Crystal & Symmetry & System & Method & Remark & Result \\
\hline
Sr3Mg2Cu2As4 & P-3m1, no. 164 & S_As, at the allowed chemical potentials that minimize its formation energy & ML-r²SCAN with HSE06 band edges & further charges may be stable & formation energy in the -1 charge state with the Fermi level at the valence band maximum 3.12 eV \\
Cs3Zn2PaO6 & P-3m1, no. 164 & - & ML-r²SCAN & - & energy of formation including the spin-orbit interaction -2.26 eV/atom \\